Crystal  Theory  Unrelaxed interfacial cleavage energy [J/m²]
monolayer MoSi2N4 supported on Sn (101)  ML-r²SCAN+rVV10  0.29
monolayer ZrS2 supported on ZrSiTe  ML-r²SCAN+rVV10  0.26
monolayer SnSe on Al(110)  ML-r²SCAN+rVV10  1.04
monolayer α-In2Se3 (octahedral In down) supported on Bi (0001)  ML-r²SCAN+rVV10  0.35
monolayer PtS2 supported on CoSi2 (110)  ML-r²SCAN+rVV10  1.09
monolayer ZrS3 supported on AuIn2 (111)  ML-r²SCAN+rVV10  0.45
monolayer HfSe2 supported on ZrC (100)  ML-r²SCAN+rVV10  0.69
monolayer BiOCl supported on graphite  ML-r²SCAN+rVV10  0.25
monolayer GaSe supported on Cu3Au (111)  ML-r²SCAN+rVV10  0.56
monolayer phosphorene supported on TaS2  ML-r²SCAN+rVV10  0.33
monolayer PbI2 supported on Pt3Sn (111)  ML-r²SCAN+rVV10  0.34
monolayer WSSe (Se side down) supported on V (110)  ML-r²SCAN+rVV10  1.49
monolayer BiOI supported on graphite  ML-r²SCAN+rVV10  0.26
monolayer GaSe supported on Ag (111)  ML-r²SCAN+rVV10  0.50
monolayer MoTe2 supported on ZrSiTe  ML-r²SCAN+rVV10  0.29
monolayer BiOI supported on ZrSiSe  ML-r²SCAN+rVV10  0.24
monolayer InSe supported on Ag (100)  ML-r²SCAN+rVV10  0.60
monolayer BiOCl on TaN(100)  ML-r²SCAN+rVV10  1.20
monolayer BiOCl supported on TiC (100)  ML-r²SCAN+rVV10  0.33
monolayer BiOCl supported on Fe (110)  ML-r²SCAN+rVV10  0.65
monolayer PdS2 supported on VSe2  ML-r²SCAN+rVV10  0.30
monolayer BiOBr supported on Cu (100)  ML-r²SCAN+rVV10  0.50
monolayer ZrSe3 on VS2  ML-r²SCAN+rVV10  0.31
monolayer PbI2 supported on Td-WTe2  ML-r²SCAN+rVV10  0.19
monolayer ZrSe2 supported on NbC (100)  ML-r²SCAN+rVV10  0.95
monolayer α-In2Se3 (tetrahedral In down) supported on NbS2  ML-r²SCAN+rVV10  0.26
monolayer ZrNCl supported on Td-WTe2  ML-r²SCAN+rVV10  0.22
monolayer phosphorene supported on Ir (110)  ML-r²SCAN+rVV10  5.05
monolayer GeS supported on As (01-12)  ML-r²SCAN+rVV10  0.40
monolayer SnO supported on Cu (100)  ML-r²SCAN+rVV10  1.24
monolayer InSe on Hf(0001)  ML-r²SCAN+rVV10  4.65
monolayer HfS2 supported on RhTe2  ML-r²SCAN+rVV10  0.26